A fitted model's guesses

We ran ML-r2SCANh on La2Hf2InRuO11 [P42nm] and found that its high-frequency dielectric constant is 5.03.

When Hf2Pt3Zn [P4mm] is calculated with ML-r²SCAN, the shear modulus is 69 GPa.

When ZnZr4S8 [C2/m] is calculated with ML-r²SCAN, the shear modulus is 28.9 GPa.

We ran ML-r2SCAN+D3 on amorphous Ge41Ga12Sb3S44 (remark: a learned potential made the glass) and found that its formation energy E_f is -0.23 eV atom⁻¹.

We ran ML-r2SCAN+U on GdV4ZnO7 [P4bm] and found that its estimated band gap E_g is 0.50 eV.

We ran ML-r2SCAN+rVV10 with HSE06 band edges on tetragonal Ti5Se4(100) on top of monoclinic Zn3Mo2O9(001) (remark: this method failed a lab check) and found that its Schottky barrier to the conduction band is 0.97 eV.

When LiSrP [P63/mmc] is calculated with ML-HSEsol, the high-frequency dielectric constant is 6.85.

We ran ML-PBEsol on the (02-21) facet of Na4Pu3VS8 [R-3m] and found that its surface formation energy is 0.57 J/m².